# Neural-network predictions for known or invented materials (not first-principles results)

ML-PBEsol run on Al3O4 [#227] finished: formation energy = -2.82 eV per atom
ML-HSE06 with spin–orbit coupling run on junction between GaN and In0.1875Al0.5625Ga0.25N, coherently strained to (0001)-oriented Al0.8125Ga0.1875N (remark: this method failed a lab check) finished: hole barrier from the first layer into the second layer = 0.15 eV
ML-r2SCAN+rVV10 run on monoclinic Ca3V2O8(100)/chalcopyrite AgAlTe2(110) junction (remark: this method failed a lab check) finished: work of separation (WoS) = 0.79 J m⁻²
ML-r2SCAN+rVV10 run on GeCdSe2(111) [#115] finished: surface energy = 0.38 J m⁻²